Values estimated by a neural network (not first-principles results)

Task: estimate the ML-r²SCAN result for trigonal CoAs<sub>2</sub>O<sub>6</sub> (space group P-31m).
Answer: hole eff. mass 10.1 m_0

Task: estimate the ML-r2SCAN+rVV10 result for monoclinic BaAlSbS<sub>4</sub> (space group P2<sub>1</sub>/m).
Answer: hole eff. mass 1.64 m_0

Q: What does ML-r²SCAN give for orthorhombic CdBeGa<sub>4</sub>S<sub>8</sub> (space group Cmcm)?
A: The hole eff. mass is 1.51 m_0.

Task: estimate the ML-r²SCAN result for Bi2(SO4)(TeO3)2 (space group C2/c).
Answer: hole eff. mass 4.8 m_0

Q: What does ML-r²SCAN give for tetragonal CaAgGaF<sub>6</sub> (space group P4<sub>2</sub>nm)?
A: The hole eff. mass is 8.6 m_0.

Q: What does ML-r2SCAN+rVV10 give for triclinic C<sub>5</sub>H<sub>16</sub>Cl<sub>2</sub>MgO<sub>9</sub>P<sub>2</sub> (space group P-1)?
A: The hole eff. mass is 18.9 m_0.

Q: What does ML-r²SCAN give for triclinic Zr<sub>5</sub>Ge<sub>3</sub>Pb<sub>5</sub>O<sub>22</sub> (space group P-1)?
A: The hole eff. mass is 2.56 m_0.

Task: estimate the ML-r²SCAN result for Na3LiHf4Ag4O12 (space group C2).
Answer: hole eff. mass 2.34 m_0

Task: estimate the ML-r²SCAN result for BaZnClF3 (space group Cmc21).
Answer: hole eff. mass 3.08 m_0

Q: What does ML-r²SCAN give for triclinic Y<sub>2</sub>Si<sub>2</sub>PbS<sub>3</sub>O<sub>6</sub> (space group P1)?
A: The hole eff. mass is 2.16 m_0.

Task: estimate the ML-r2SCAN+rVV10 result for tetragonal Fr<sub>2</sub>CsKSe<sub>3</sub> (space group I-4m2).
Answer: hole eff. mass 2.66 m_0

Q: What does ML-r2SCAN+rVV10 give for monoclinic Rb<sub>4</sub>Bi<sub>2</sub>O<sub>5</sub> (space group Cm)?
A: The hole eff. mass is 8.2 m_0.